However they are worded, all statements below give machine-learned estimates of the named method's results, not calculations or measurements. Some random noise has been added.

If surrogate r2SCAN is used for an interface between Zr₃Au and Si(110) containing substitutional boron on the Si site (remark: an idealized interface), the resulting segregation energy per dopant atom is about -0.6 eV.
The surrogate HSE06 prediction for the binding energy (positive if they attract) (between neutral defects) of a pair made of N-site Ag and the Co interstitial in Si2N2O (Cmc21) is 5.21 eV.
As for TiAl(101) on HfO₂(101) (tetragonal zirconia type) with an amount of fluorine equivalent to 0.43 ML where the two meet (remark: not checked against measurements), the interfacial work of separation with surrogate r2SCAN comes out at about 0.7 J m-2.
Entry for the complex formed by interstitial sulfur and interstitial oxygen in Ge: surrogate HSE06 pair binding energy (positive means attraction) for neutral defects = about 0.7 eV.
Within the surrogate HSE06 approximation, the binding energy (neutral defects, positive means attraction) for an antimony-for-oxygen substitution neighboring the chlorine interstitial in hexagonal lanthanum oxide (No. 164) takes the value about 0.13 eV.
As for P on Ga's site next to Pt on Ga's site in β-Ga2O3 (C2/m), the E_bind (> 0 is attractive) for neutral pair from neutral constituents with surrogate HSE06 comes out at -0.1 eV.
Method: surrogate r2SCAN; property: bulk-to-interface transfer energy (dopant energy at the best interface site minus that in the semiconductor); structure: the silver interstitial at the Si(001) face beneath a layer of HfB₂ (remark: an idealized interface); value: about -1.0 eV.
Estimated segregation energy (best interface site versus semiconductor bulk, negative values favour pile-up) for the Ti₃Rh₅ (relaxed from COD 1523696)/SiGe(110) interface with the Ni_i defect (remark: an idealized interface) (surrogate r2SCAN): about -1.4 eV.
System: Ag(111) on rhombohedral perovskite-structured LaAlO₃(10-14) with chlorine at 3.7 atoms per nm² trapped beneath the film (remark: not checked against measurements); functional: surrogate r2SCAN; relaxed work of separation: 0.4 J m-2.
For Mo-site Li complexed with Al in an interstitial position (Li_{Mo}–Al_{i}) in 2H-MoS2, surrogate HSE06 gives the binding energy (positive if they attract) (between neutral defects) as about 2.42 eV.
If you need the binding energy for neutral defects (energy released on pairing) for the Al<sub>i</sub>-Mg<sub>Ge</sub> complex in Ge, surrogate HSE06 gives about 2.4 eV.
Surrogate r²SCAN+rVV10 relaxed film-substrate work of separation for Co(0001) on fluorite-structured CeO₂(111) with 2/3 ML of chlorine between them (remark: this method failed a lab check: a work of adhesion's change between two substrates): about 0.64 J m-2.
The value we adopt for the surrogate HSE06 pairing energy for neutral defects (positive = bound) of the O_Si–O_Si pair in zinc-blende Si0.5Ge0.5 (ordered alloy structure) is 1.1 eV.
Result for the boron-palladium pair (B_Sr–Pd_i) in antiferrodistortive SrTiO3, surrogate HSE06 level, binding energy of the complex for neutral defects (> 0 is attractive): 2.61 eV.
Applied to a pair made of a N atom occupying an O lattice site and an As atom occupying a Ga lattice site (NO–AsGa) in monoclinic gallium oxide, surrogate HSE06 gives the pairing energy (neutral defects, > 0 is attractive) as 3.4 eV.
For a vacant site bordered by one S in substitutional positions in diamond-cubic Ge (Fd-3m) with an interstitial zinc atom attached, the attachment energy (one extra neutral interstitial joining a neutral cluster, positive if bound) expected from surrogate HSE06 is 4.3 eV.
The binding energy (positive if they attract) (between neutral defects) for the v$_\text{O}$–Zn$_\text{Ge}$ pair in rutile GeO$_{2}$, according to surrogate HSE06, is about 3.70 eV.
In the surrogate r2SCAN description of the Zr_i defect at the Nb₃Ga (relaxed from COD 1522559)/Si(111) interface (remark: an idealized interface), the bulk-to-interface transfer energy (dopant energy at the best interface site minus that in the semiconductor) is about -3.9 eV.
